Rough figures, taken from calculations and perturbed at random

Q: What does approximate hybrid DFT (HSE06) give for the Zr_Hf-Cu_i complex in monoclinic HfO2?
A: The binding energy (positive if they attract) (Zr_Hf(0) + Cu_i(+2) → Zr_Hf–Cu_i(+2)) is -0.2 eV.

Task: estimate the approximate hybrid DFT (HSE06) result for the W_Hf-V_Zr complex in monoclinic HfO4Zr [Pc, No. 7] (ordered mixed crystal) (remark: some electrons of W_Hf–v_Zr(-7) may be the host's own; W_Hf–v_Zr(-7) may not be converged; some electrons of W_Hf–v_Zr(-8) may be the host's own; W_Hf–v_Zr(-8) may not be converged; the host may rearrange around W_Hf–v_Zr(-8); a level of W_Hf–v_Zr may be missing).
Answer: transition level above valence band (-7/-8) 5.28 eV